Task: estimate the ML-r²SCAN result for W5Ir4Ga (space group P4/mmm, #123).
Answer: elastic shear modulus 174 GPa

Task: estimate the ML-r²SCAN+rVV10 result for amorphous Ge19Si15Te66 (remark: a learned potential made the glass).
Answer: per-atom formation energy 0.0 eV per atom

Task: estimate the ML-r²SCAN+rVV10 result for orthorhombic calcium titanate (100) with a tetragonal Zr3Te(110) overlayer, fit 2 (remark: this method failed a lab check).
Answer: interfacial work of separation 2.4 J/m2

Task: estimate the ML-r²SCAN+rVV10 result for orthorhombic antiperovskite Sr3SiO(100) with a hexagonal manganese telluride (0001) overlayer (remark: this method failed a lab check).
Answer: interfacial work of separation 1.0 J/m2

Q: What does ML-r²SCAN give for amorphous Nb53Pb47 oxide (remark: a learned potential made the glass)?
A: The static dielectric constant is 24.

Task: estimate the ML model of a learned potential result for non-crystalline Si–Sb–Te–Se (13 at.% Si, 12 at.% Sb, 19 at.% Te and 56 at.% Se).
Answer: mass density 4.4 g/cm^3

Q: What does ML-r²SCAN+rVV10 give for Cu(001) on MoSi-ended Mo5Si3(110) (W5Si3 structure) (remark: this method failed a lab check)?
A: The interfacial work of separation is 3.7 J/m2.

Q: What does ML-r²SCAN give for the (001) surface of Y6Rh5Ag (space group Immm)?
A: The work function φ is 3.3 eV.